Machine-learning estimates for materials that may not exist.

Sr2AuSn3 (Fmmm) | ML-DFT (r2SCAN) | reflectivity at 633 nm 48.7 %
Cd4PdO6(01-12) slab (R-3c) | ML-DFT (r2SCAN) | estimated E_g(surface) 0.68 eV
Ca10Tl2GeTe11 (P3m1) | ML-r2SCAN+rVV10 | cohesive energy (E_coh) 4.00 eV atom⁻¹
AlGa3Sb4 (P-43m), at 300 K | ML-r2SCAN+rVV10 | κ_lat 35.0 W/m·K
Mg2Al4SeS3O4 (Cccm) | ML-r2SCAN shifted to the HSE06 gap | RI at 589 nm (along c) 1.96
C32H32N2S2 (P-1) | ML-r2SCAN + spin-orbit coupling | conduction-band spin splitting 0.0 meV
MgMnPb (Imma) | ML-DFT (r2SCAN) | solar absorptance at zero transmittance 37.5 %
SrPtZn4 (P-6m2) | ML-DFT (r2SCAN) | max. plasma freq. 6.56 eV
CaCoInC6 (P312) | ML-r2SCAN+U | pressure coefficient of the band gap dE_g/dP -8 meV/GPa
Pb7As4Te11S2 (P-1) | ML-DFT (r2SCAN) | net spin moment 0.000 Bohr magnetons per atom
Hf6Sn2Si (P6_3/mmc) | ML-DFT (r2SCAN) | longitudinal elastic wave velocity (v_l) 4.39 km s⁻¹
KAsV2O8 (P-3) | ML-DFT (r2SCAN) | m_h* along c 9.3 mₑ